Estimated by a model fitted to DFT

* α-Al2O3 [R-3c], Be on Al's site next to C on O's site: estimated HSE06 pair binding energy (> 0 is attractive) for (Be_Al–C_O)′′ formed from Be_Al′ + C_O′ -0.66 eV
* low quartz (silica), substitutional Zr impurity at the Si site complexed with a substitutional Ga impurity at the O site: surrogate HSE06 pair binding energy (> 0 is attractive) for (Ga_O–Zr_Si)••• formed from Ga_O••• + Zr_Si× 1.96 eV
* 2H-WS2 [P63/mmc], Al on W's site next to Ti on W's site: estimated HSE06 pair binding energy (> 0 is attractive) for E_F at the VBM 0.14 eV
* zinc-blende CdTe [F-43m], interstitial O next to interstitial O: ML-HSE06 pair binding energy (> 0 is attractive) for neutral pair from neutral constituents 0.33 eV
* diamond (carbon), K interstitial defect complexed with an Ag substitutional: estimated HSE06 pair binding energy (> 0 is attractive) for (Ag_C–Kᵢ)• formed from Ag_C× + Kᵢ• 1.88 eV
* zinc-blende gallium antimonide, substitutional Zr impurity at the Ga site complexed with a Ga-on-Sb antisite defect: estimated HSE06 pair binding energy (> 0 is attractive) for neutral pair from neutral constituents 1.26 eV
* monoclinic zirconia [#14], Li interstitial defect complexed with a substitutional Fe impurity at the Zr site: surrogate HSE06 pair binding energy (> 0 is attractive) for (Fe_Zr–Liᵢ)× formed from Fe_Zr′ + Liᵢ• 0.61 eV
* cubic BAs [F-43m], Ag on B's site next to Y on B's site: ML-estimated HSE06 pair binding energy (> 0 is attractive) for (Ag_B–Y_B)× formed from Ag_B× + Y_B× 0.55 eV
* hexagonal lanthanum oxide [#164], substitutional P impurity at the O site complexed with a substitutional Mg impurity at the La site: ML-predicted HSE06 pair binding energy (> 0 is attractive) for neutral pair from neutral constituents 2.96 eV
* 2H-tungsten diselenide, substitutional P impurity at the Se site complexed with a substitutional Ge impurity at the W site: surrogate HSE06 pair binding energy (> 0 is attractive) for (Ge_W–P_Se)′′′ formed from Ge_W′′ + P_Se′ -0.99 eV
* 4H-SiC [P63mc], Ge on Si's site next to Se on C's site: ML-estimated HSE06 pair binding energy (> 0 is attractive) for (Ge_Si–Se_C)•• formed from Ge_Si× + Se_C•• -0.07 eV
* 2H-aluminum nitride, Li interstitial defect complexed with a substitutional S impurity at the N site: ML-estimated HSE06 pair binding energy (> 0 is attractive) for (S_N–Liᵢ)• formed from S_N× + Liᵢ• 0.26 eV
* bixbyite indium oxide, substitutional Zr impurity at the In site complexed with a substitutional P impurity at the In site: estimated HSE06 pair binding energy (> 0 is attractive) for (P_In–Zr_In)••• formed from P_In•• + Zr_In• -0.23 eV
* HfZrO4 [Pc], In on Zr's site next to Mn on Hf's site, an ordered alloy: ML-HSE06 pair binding energy (> 0 is attractive) for (In_Zr–Mn_Hf)× formed from In_Zr′ + Mn_Hf• 0.31 eV
* α-quartz germanium dioxide [#152], substitutional N impurity at the O site complexed with a substitutional Mn impurity at the Ge site: surrogate HSE06 pair binding energy (> 0 is attractive) for neutral pair from neutral constituents 0.95 eV
* sphalerite zinc selenide, substitutional Ge impurity at the Zn site complexed with a substitutional Al impurity at the Zn site: ML-estimated HSE06 pair binding energy (> 0 is attractive) for (Al_Zn–Ge_Zn)••• formed from Al_Zn• + Ge_Zn•• -0.62 eV